Calculated results with some random noise added

{"compound": "wurtzite GaN", "system": "arsenic at a nitrogen site next to a Li_Ga substitution", "method": "approximate HSE06", "remark": "As_N–Li_Ga(+4) can rearrange into a lower defect; As_N–Li_Ga(+4) may not be converged; As_N–Li_Ga can rearrange into a lower defect; a lower state of As_N–Li_Ga(+4) may be missing", "fixed-charge binding energy (q = +4) [eV]": 4.15}